Estimated by a model fitted to DFT

Q: What does surrogate r2SCAN+rVV10 give for Fe(110) deposited on Cu6Sn5(100)?
A: The separation work is 2.79 J/m2.

Task: estimate the surrogate r2SCAN+rVV10 result for CaSe(100) deposited on CsGeI3(11-20).
Answer: separation work 0.23 J/m2

Q: What does surrogate r2SCAN+rVV10 give for I-42d AgGaSe2(101) on Fm-3m SrSe(100)?
A: The separation work is 0.42 J/m2.

Q: What does surrogate r2SCAN+rVV10 give for HfIr3(110) deposited on Sb2S3(101) (remark: this method failed a lab check: work of separation)?
A: The separation work is 2.76 J/m2.

Task: estimate the surrogate r2SCAN+rVV10 result for Ir2Si(010) deposited on CaMoO4(001) (remark: this method failed a lab check: work of separation).
Answer: separation work 0.92 J/m2

Task: estimate the surrogate r2SCAN+rVV10 result for P63/mmc Lu(10-10) on Pnma TcP3(100) (remark: this method failed a lab check: work of separation).
Answer: separation work 3.43 J/m2

Task: estimate the surrogate r2SCAN+rVV10 result for Ta2Se3(10-1) deposited on MgGeN2(100) (remark: this method failed a lab check: work of separation).
Answer: separation work 0.94 J/m2

Q: What does surrogate r2SCAN+rVV10 give for Ti(0001) on Si2N2O(110) (sinoite structure) (remark: this method failed its lab check)?
A: The ideal work of separation (W_sep) is 3.14 J/m2.